The (011) surface of NaZn₂(HPO₄)(PO₄) in Pm, no. 6 (from the bulk band edges) was studied in ML-HSE06, where its ionization energy equals 8.22 eV. RhSi on CdS(10-10) was studied in ML-r2SCAN, where its interface energy E_int equals 1.48 J/m^2.